Surrogate-model predictions

BaWO4(101) [I41/a] on P(010) [Cmce]
functional: ML-r2SCAN+rVV10
work per unit area to separate the interface into two free surfaces: 0.3 J/m²

KTbS2(0001) [R-3m] on ZrCl2(0001) [R3m]
functional: ML-r2SCAN+rVV10
work per unit area to separate the interface into two free surfaces: 0.2 J/m²

P63/mmc Ti2GaN(10-11) on P63/mmc AlTi4N3(0001)
functional: ML-r2SCAN+rVV10
work per unit area to separate the interface into two free surfaces: 4.2 J/m²

Ca(001) coating on LiGaO2(100)
functional: ML-r2SCAN+rVV10
remark: this method failed a lab check: a work of adhesion's change between two substrates
reversible work per unit area to separate the interface into two free surfaces: 2.4 J/m²

Ga2O3(100) [C2/m] on LaP(100) [Fm-3m]
functional: ML-r2SCAN+rVV10
work per unit area to separate the interface into two free surfaces: 0.7 J/m²

Fm-3m Au(110) on R-3c Ga2O3(01-12)
functional: ML-r2SCAN+rVV10
remark: this method failed a lab check: work of separation
work per unit area to separate the interface into two free surfaces: 1.1 J/m²

ScPd3(110) [Pm-3m] on V3Sb(110) [Pm-3n]
functional: ML-r2SCAN+rVV10
work per unit area to separate the interface into two free surfaces: 4.8 J/m²

Al(111) on ReB2(11−20) (rhenium diboride structure)
functional: ML-r2SCAN+rVV10
remark: this method has passed no lab check, and failed one on pairs that react
reversible work per unit area to separate the interface into two free surfaces: 3.6 J/m²

YbPd(111) [Pm-3m] on RbO(001) [Immm]
functional: ML-r2SCAN+rVV10
remark: this method failed a lab check: work of separation
work per unit area to separate the interface into two free surfaces: 0.4 J/m²

Sn(100) coating on B-terminated MgB2(10−14)
functional: ML-r2SCAN+rVV10
remark: this method has passed no lab check, and failed one on pairs that react
reversible work per unit area to separate the interface into two free surfaces: 1.3 J/m²

Ce(001) coating on N-terminated ε-TaN-type TaN(11−21)
functional: ML-r2SCAN+rVV10
remark: this method has passed no lab check, and failed one on pairs that react
reversible work per unit area to separate the interface into two free surfaces: 3.5 J/m²

CuZn(110) coating on PdSi(011)
functional: ML-r2SCAN+rVV10
remark: this method has passed no lab check, and failed one on pairs that react
reversible work per unit area to separate the interface into two free surfaces: 2.3 J/m²

Nb3Au(110) [Pm-3n] on TiSb2(101) [I4/mcm]
functional: ML-r2SCAN+rVV10
work per unit area to separate the interface into two free surfaces: 3.1 J/m²

TaSi2(0001) [P6422] on Y2C(0001) [R-3m]
functional: ML-r2SCAN+rVV10
work per unit area to separate the interface into two free surfaces: 3 J/m²

CoSi(110) [P213] on Mo(110) [Im-3m]
functional: ML-r2SCAN+rVV10
work per unit area to separate the interface into two free surfaces: 4.5 J/m²

Zr(0001) coating on TiAl-terminated Ti3AlC(001)
functional: ML-r2SCAN+rVV10
remark: this method has passed no lab check, and failed one on pairs that react
reversible work per unit area to separate the interface into two free surfaces: 3.5 J/m²